Formula & Symmetry & Case & Theory & Remark & Result \\
\hline
cubic barium zirconate (100)/rhombohedral trinickel diselenide (01-12) interface & - & - & ML-r2SCAN+rVV10 & this method failed a lab check & ideal work of separation (W$_{sep}$) 0.8 J m⁻² \\
HgTcBr$_4$ & P-1 & - & ML-r2SCAN and r2SCAN+rVV10 & - & ε$_s$ 9 \\
Sr$_3$Al$_2$N$_4$ & P2$_1$/c & (001)-oriented surface, from the bulk band edges & ML-HSE06 hybrid DFT & - & valence band maximum below the vacuum level 3.1 eV \\
Ba$_3$PbNp$_2$O$_9$ & P-3m1 & - & ML-r2SCAN meta-GGA & - & hole effective mass m$_h$* 3.2 m_0 \\
YAg2ScSe4 & P2/m & - & ML-HSE06 with spin-orbit coupling where it matters, averaged at 300 K, over all directions & - & HSE06 mean hole effective mass m$_h$* 0.4 m_0 \\
ScTiSbO$_6$ & Pnc2 & - & ML-r2SCAN+rVV10 & - & CBM effective mass 1.7 m_0 \\
iridium (001)–Ca-terminated orthorhombic perovskite-structured calcium titanate (010) interface & - & - & ML-r2SCAN+rVV10 with HSE06 band edges & - & Schottky barrier height for electrons 1.2 eV \\
Ba8AgAs5 & I-4 & - & ML-r2SCAN meta-GGA & - & ε$_∞$ (r2SCAN) 10 \\
amorphous Hf69Y26Ti5 oxide & - & - & ML-r2SCAN meta-GGA & a learned potential made the glass & ε$_s$ 20 \\
amorphous Ge46As10Se44 & - & - & ML-r2SCAN meta-GGA & a learned potential made the glass & ε$_s$ 19 \\
face-centered cubic rhodium (100)/trigonal BaMg$_2$As$_2$ (0001) interface & - & - & ML-r2SCAN+rVV10 & this method failed a lab check & ideal work of separation (W$_{sep}$) 2.5 J m⁻² \\
BaMg$_2$Sb$_2$ & P-3m1 & $\mathrm{K_{Ba}}$ center & ML-HSE06 hybrid DFT & further charges may be stable & (0/-) level relative to the valence band maximum 0.0 eV \\